Estimated by a model fitted to DFT

[estimated r2SCAN+rVV10] Fm-3m MgO(100) on R-3m KLaS2(10-14): work of separation = 0.4 J m-2
[estimated r2SCAN+rVV10] Fm-3m Ir(111) on Cmcm Nb2B3(010): work of separation = 5.4 J m-2
[estimated r2SCAN+rVV10] PrCd(111) deposited on Ir(100): work of separation = 4.2 J m-2
[estimated r2SCAN+rVV10] Bi4Ge3O12(100) deposited on CaTe(100): work of separation = 0.8 J m-2
[estimated r2SCAN+rVV10] MgAu(110) deposited on PrH2(110): work of separation = 1.3 J m-2
[estimated r2SCAN+rVV10] Fd-3m YNi2(111) on Fd-3m LuIr2(111): work of separation = 5.2 J m-2
[estimated r2SCAN+rVV10] ZrN(100) deposited on PtS(001) (remark: this method failed a lab check: work of separation): work of separation = 1.9 J m-2
[estimated r2SCAN+rVV10] Pt(111)/Ti-terminated Ti2GaC(0001) (remark: this method has passed no lab check, and failed one on pairs that react): work of separation = 6.1 J m-2
[estimated r2SCAN+rVV10] MoSi2(001) deposited on LaSb(100): work of separation = 1.8 J m-2
[estimated r2SCAN+rVV10] LaCu2(0001) deposited on As2Te3(001) (remark: this method failed a lab check: work of separation): work of separation = 2.2 J m-2
[estimated r2SCAN+rVV10] Pnma Ni2Si(100) on I4/m Nb5Te4(100): work of separation = 1.3 J m-2
[estimated r2SCAN+rVV10] Fm-3m LaH2(110) on Fm-3m NaCl(100) (remark: this method failed a lab check: work of separation): work of separation = 0.5 J m-2